Surrogate-model predictions

NaInS2(10-11) [R-3m] covered by Ir(110) [Fm-3m]
functional: ML-estimated r2SCAN+rVV10
remark: this method failed a lab check: work of separation
work per unit area to separate the interface into two free surfaces: 1.78 J m⁻²

C(100) [Fd-3m] covered by LaRh(010) [Cmcm]
functional: ML-estimated r2SCAN+rVV10
remark: this method failed a lab check: work of separation
work per unit area to separate the interface into two free surfaces: 3.49 J m⁻²